Machine-learning estimates, not calculations

formula, space group, system, functional, remark, result
β-Ga2O3, C2/m, nearest-neighbor pair of zirconium in place of one gallium atom and fluorine on the oxygen site, ML-predicted HSE06, -, binding energy (positive if they attract) (between neutral defects) -0.62 eV
"crystalline InGaZnO4, with Ga and Zn ordered in rows", -, nearest-neighbor pair of an O atom at an interstitial site and a vacancy on the Ga site, ML-estimated HSE06, shallow levels aren't counted, ε(+2/+1) − E_V 0.5 eV
"hafnon, HfSiO4", -, Al on Si's site next to Re on Hf's site, ML-HSE06, shallow levels aren't counted, 0/-1 ionization level above the VBM 4.37 eV
cubic Y2O3, Ia-3, C on Y's site next to Cd on Y's site, ML-HSE06, -, fixed-charge binding energy (q = -2) 0.5 eV
zinc-blende ZnS, -, interstitially diffusing Sc with charge +1, ML-estimated HSE06, -, activation energy for migration 1.11 eV
alpha-quartz SiO2, P3221, "F on O's site next to interstitial vanadium (V, which isn't a vacancy)", estimated HSE06, -, "pairing energy (EF at midgap, energy released on pairing) 0.54 eV"
zinc-blende GaAs, F-43m, vacant As site beside Zr substituting for Ga, ML-HSE06, -, "energy lowering upon pairing, Zr_Ga(+1) + v_As(-1) + e⁻ → Zr_Ga–v_As(-1) 1.15 eV"
WS2, P63/mmc, "0 state of interstitially diffusing Ta, bulk 2H", ML-r2SCAN, -, energy barrier for diffusion (excluding formation) 1.53 eV
θ-Al2O3, -, W on the Al sublattice adjacent to a single Zr atom replacing Al, ML-estimated HSE06, -, fixed-charge binding energy for W_Al(+3) + Zr_Al(+1) → W_Al–Zr_Al(+4) -1.39 eV
monoclinic ZrO2, -, zinc in place of one zirconium atom paired with interstitial copper, ML-HSE06, shallow levels aren't counted, ε(0/-1) above the valence band maximum 3 eV
quartz-type GeO2, -, substitutional Sc on the Ge site directly beside one N atom in place of a host O atom, ML-predicted HSE06, shallow levels aren't counted, ε(-1/-2) above the valence band maximum 4.66 eV
c-In2O3, -, nearest-neighbour pair of Ge on the In sublattice and a single Cd atom replacing In, ML-predicted HSE06, -, "complex binding energy, Cd_In(0) + Ge_In(+1) → Cd_In–Ge_In(+1) 0.29 eV"
diamond, -, Cr_i interstitial beside Re replacing a C atom, surrogate HSE06, -, complex binding energy for total charge +4 -1.23 eV
wurtzite AlN, P63mc, nearest-neighbor pair of a Cr atom at an interstitial site and Hf on the Al site, ML-HSE06, shallow levels aren't counted, charge transition level (+2/+1) below the conduction band minimum 2.66 eV
anatase (TiO2), -, Ag on the Ti sublattice immediately neighbouring one Lu atom in place of a host Ti atom, ML-estimated HSE06, shallow levels aren't counted, E(-1/-2) − E_VBM 1.33 eV
fluorite-type NiSi2, -, Lu_Ni + V_Ni complex, surrogate r2SCAN, -, diffusion barrier 3.46 eV
HfZrO4, Pc, "As on Zr's site next to W on Hf's site, an ordered alloy", ML-predicted HSE06, -, binding energy of the pair in charge state +1 0.4 eV
zinc-blende SiGe, F-43m, "B substituting for Si and substitutional S on the Ge site on neighbouring sites, an ordered alloy", ML-predicted HSE06, -, binding energy (positive if they attract) (Fermi level at the valence band's top) 0.82 eV
A-type La2O3, -, "Se on the O site paired with an extra, interstitial Mn atom", ML-HSE06, shallow levels aren't counted, position of the +1/0 level above the VBM 3.6 eV
diamond cubic elemental silicon, "Fd-3m, cubic", vanadium interstitial next to substitutional sulfur, ML-estimated HSE06, shallow levels aren't counted, trap level E_t − E_v (1+/2+) 0.04 eV
zinc-blende ZnSe, F-43m, nearest-neighbour configuration of Li occupying one Zn site and substitutional Te on the Se site, surrogate HSE06, -, fixed-charge binding energy (q = +1) 1.18 eV
bulk hexagonal BN, -, substitutional carbon on the nitrogen sublattice next to a F_i interstitial, ML-HSE06, -, binding energy (Fermi level at mid-gap) 0.57 eV
3C-SiC, F-43m, nearest-neighbour configuration of the Al-on-Si substitution and the Be_Si substitutional defect, ML-predicted HSE06, shallow levels aren't counted, -1/-2 level relative to the VBM 0.92 eV
wurtzite ZnO, P63mc, Be_i-Zn_i pair, surrogate HSE06, shallow levels aren't counted, +4/+2 charge-state transition energy above the VBM 1.99 eV
zinc-blende ZnTe, -, Cr_i interstitial beside Se on the Te site, ML-HSE06, shallow levels aren't counted, distance of the +1/0 level below the conduction band 1.36 eV
zinc-blende InP, -, nearest-neighbor pair of Sr in place of one In atom and substitutional Li on the In sublattice, ML-predicted HSE06, -, binding energy (positive if they attract) (Li_In(-2) + Sr_In(-1) → Li_In–Sr_In(-3)) -0.46 eV
polar orthorhombic HfO2, -, diffusing Sr interstitials [+2], estimated HSE06, -, migration energy 2.14 eV
Sc2O3, -, "+2 state of interstitial W atoms, bixbyite", ML-estimated r2SCAN, -, energy barrier for diffusion (excluding formation) 2.32 eV
rutile SnO2, -, "extra, interstitial copper atom next to an extra, interstitial lithium atom", ML-predicted HSE06, -, binding energy at E_F = the conduction band's bottom -0.08 eV
MgO, Fm-3m, Mg vacancy next to a V_Mg vacancy, ML-estimated HSE06, shallow levels aren't counted, ε(+1/0) referenced to the valence band edge 0.08 eV
zinc-blende GaP, -, first-neighbour pair formed by the Cl_i defect and Si substituting for Ga, ML-HSE06, shallow levels aren't counted, transition level above valence band (+1/0) 0.72 eV
wurtzite GaN, P63mc, V_Ga vacancy next to a V_Ga vacancy, surrogate HSE06, -, binding energy (Fermi level at the conduction band's bottom) -2.71 eV